Machine-learning estimates, not calculations

compound	system	functional	remark	result
m-HfO2	P on the O site next to interstitial O	surrogate HSE06	shallow levels aren't counted	transition level below conduction band (+5/+3) 4.25 eV
4H-SiC	B on the C sublattice with interstitial N as its nearest neighbour	surrogate HSE06	-	neutral binding energy 2.21 eV